# Estimates from a network trained on simulations for possibly hypothetical materials

ML-r²SCAN+rVV10 predicts that HfBaTeSe2 [No. 62] has a formation energy of -1.76 eV per atom.

ML-r²SCAN+U gives KCoSeO4 [P21] a formation energy of -1.35 eV per atom.

ML-DFT-r2SCAN predicts that Al3OsCe2 [No. 166] has a formation energy of -0.52 eV per atom.

ML-DFT-r2SCAN gives In2Be3S4 [No. 119] a formation energy of -0.81 eV per atom.

ML-DFT-r2SCAN predicts that Al2Y6BC [No. 205] has a formation energy of -0.35 eV per atom.

ML-DFT-HSE06 gives PaThO4 [No. 227] a formation energy of -3.84 eV per atom.

ML-r²SCAN+rVV10 predicts that Bi2PtY5 [No. 62] has a formation energy of -0.98 eV per atom.

ML-DFT-r2SCAN gives WZnSiN4 [No. 4] a formation energy of -0.62 eV per atom.

ML-DFT-r2SCAN predicts that ZnTl14Na7K7 [No. 4] has a formation energy of -0.18 eV per atom.

ML-r²SCAN+rVV10 predicts that Hg6Sb5Br7 [No. 205] has a formation energy of -0.39 eV per atom.

ML-r²SCAN+rVV10 gives CdSrBaAsP [No. 36] a formation energy of -1.16 eV per atom.

ML-DFT-r2SCAN gives MgTaOs2 [I4/m] a formation energy of -0.23 eV per atom.